All results below come from a machine-learned surrogate that estimates what the named method would give; none is a calculation or measurement. Some random noise has been added.

The ML-r2SCAN+rVV10 number for the interfacial work of separation of Al3Sc(111) bonded to delafossite-type PtCoO2(01-12) with N impurities at 9.1e14 cm⁻² in between (remark: this method has passed no lab check, and failed one on pairs that react) is about 3.04 J/m².
In ML-r2SCAN, the relaxed work of separation (cost per unit area of detaching the film, with the impurity on the more favourable face) associated with an overlayer of Bi(0001) on YVO4(100) (zircon structure) with Cr at an areal density of 4.5 nm^-2 at the buried interface (remark: not checked against measurements) is 0.5 J/m2.
System: the Rh(001)/zircon-type ScPO4(100) interface with 5.3e14 S atoms per square centimetre (remark: not checked against measurements); functional: ML-r2SCAN; relaxed separation energy per unit area: 0.03 J/m2.
Entry for the Nb(110)/BaF2(110) (fluorite structure) junction incorporating 2.2e14 atoms/cm² of F (remark: this method failed a lab check: a work of adhesion's change between two substrates): ML-r2SCAN+rVV10 work of separation (relaxed separated slabs minus the joined interface, per unit area, with the impurity on its preferred side) = about 0.7 J/m2.
[ML-r2SCAN+rVV10] The relaxed work of separation (cost per unit area of detaching the film, with the impurity on the more favourable face) for the W(110)-on-SrO-ended SrTiO3(001) (cubic perovskite structure) interface carrying 4.9e14 S atoms per square centimetre (remark: this method failed a lab check: a work of adhesion's change between two substrates) is about 0.48 J/m².
In ML-r2SCAN, the relaxed separation work (lower of the values for leaving the impurity on the film or on the substrate) associated with CuAu(101) bonded to Zr-ended ZrB2(0001) (aluminium diboride structure) with Cl at a dose of 9.0e14 cm^-2 in between (remark: not checked against measurements) is about 0.01 J/m2.
For the relaxed film-substrate work of separation of Cu(111) bonded to B-ended CuAl2-type Mo2B(001) with F impurities at 1.4e15 cm⁻² in between (remark: this method has passed no lab check, and failed one on pairs that react), ML-r2SCAN+rVV10 yields 0.32 J/m2.
At the ML-r2SCAN+rVV10 level, the relaxed interfacial work of separation for Ga-ended 211 MAX-type Ti2GaC(0001) coated with Ti(0001), with a sheet density of 1.8e14 Mn atoms per cm² at the boundary (remark: this method has passed no lab check, and failed one on pairs that react) is 4.18 J/m².
If you need the relaxed separation work for the Au(111)/MoC(10-10) (tungsten carbide structure) interface after the addition of 8.9e14 atoms/cm² of N (remark: this method has passed no lab check, and failed one on pairs that react), ML-r2SCAN+rVV10 gives 0.8 J/m2.
If you need the impurity-modified work of separation for an overlayer of Sn(100) on C49-type TiSi2(010) with 6.6 Cl atoms per square nanometre at the buried interface (remark: not checked against measurements), ML-r2SCAN gives about 0.12 J/m².
Note on the Sn(100)/WB(110) (α-MoB structure) interface with 5.4e14 atoms/cm² of C (remark: this method has passed no lab check, and failed one on pairs that react): relaxed work of separation (cost per unit area of detaching the film, with the impurity on the more favourable face) with ML-r2SCAN+rVV10 is 1.29 J/m².
In the case of the Ru(0001)/ZrO2(-111) (baddeleyite structure) interface after the addition of Cl at 9.0 atoms per nm² (remark: this method failed a lab check: a work of adhesion's change between two substrates), the relaxed separation work (lower of the values for leaving the impurity on the film or on the substrate) from ML-r2SCAN+rVV10 is about 0.8 J/m2.
The value we adopt for the ML-r2SCAN+rVV10 relaxed work of separation (cost per unit area of detaching the film, with the impurity on the more favourable face) of CoAl(110) in contact with FeB-type ZrSi(111) across an interface containing H at an areal density of 6.0 nm^-2 (remark: this method has passed no lab check, and failed one on pairs that react) is 2.8 J/m².
Within the ML-r2SCAN approximation, the work of adhesion (energy per area to part the interface into relaxed surfaces, leaving the impurity where the energy is lower) for Nb(110) deposited over 6.0 Zr atoms per square nanometre on B-ended Ta2B(001) (CuAl2 structure) (remark: not checked against measurements) takes the value 2.4 J/m².
ML-r2SCAN puts the work of separation (relaxed, with the impurity staying on whichever surface gives the lower energy) for an overlayer of Au(111) on TiO2-ended cubic perovskite-type SrTiO3(001) with 12.1 atoms of Mg per square nanometre at the buried interface (remark: not checked against measurements) at 0.9 J/m2.
